Learned estimates of DFT results (not simulated directly)

| Compound | Space group | System | Functional | Remark | Result |
|---|---|---|---|---|---|
| Mg2C3 | C2/m | N on C's site, in the growth that favours it most | ML-r2SCAN with HSE06 band edges | further charges may be stable | formation energy for E_F in the middle of the band gap 0.57 eV |
| Bi2MgSe4 | R-3m | Tm replacing Bi (Tm(Bi)), in the growth that favours it most | ML-r2SCAN+rVV10 with HSE06 band edges | further charges may be stable | formation energy for E_F in the middle of the band gap 0.18 eV |
| germanium carbide | P6_3mc | Zn in an interstitial position (Zn(i)) | an ML model of the study of a defect (r2SCAN, against HSE06's band edges) | further charges may be stable | formation energy of the defect with the Fermi level at mid-gap, under growth conditions that favour it 5.54 eV |
| ordered CdSn0.5Si0.5As2 | I-4 | Mn replacing Sn (Mn(Sn)) | an ML model of the study of a defect (r2SCAN, against HSE06's band edges) | further charges may be stable | formation energy of the defect with the Fermi level at mid-gap, under growth conditions that favour it 0.99 eV |
| SrAgScSe3 | P2_1/m | Sc vacancy (V(Sc)), in the growth that favours it most | ML-r2SCAN+rVV10 with HSE06 band edges | further charges may be stable | formation energy for E_F in the middle of the band gap 0.88 eV |
| TiCaO3 | P21/m | N on O's site, in the growth that favours it most | ML-r2SCAN+rVV10 with HSE06 band edges | further charges may be stable | formation energy for E_F in the middle of the band gap 1.93 eV |
| TiSiOF6 | R3m | Si interstitial (Si(i)), in the growth that favours it most | ML-r2SCAN+rVV10 with HSE06 band edges | further charges may be stable | formation energy for E_F in the middle of the band gap -0.06 eV |
| sodium sulfide | Fm-3m | Cl replacing S (Cl(S)), in the growth that favours it most | ML-r2SCAN with HSE06 band edges | further charges may be stable | formation energy for E_F in the middle of the band gap -0.65 eV |